Surrogate-model predictions

{"formula": "monoclinic ZrO2", "sg": "P21/c", "case": "nearest-neighbour pair of the Ta-on-Zr substitution and the Be-on-Zr substitution", "xc": "ML-predicted HSE06", "binding energy (positive if they attract) (Be_Zr(0) + Ta_Zr(+1) → Be_Zr–Ta_Zr(+1)) [eV]": 0.25}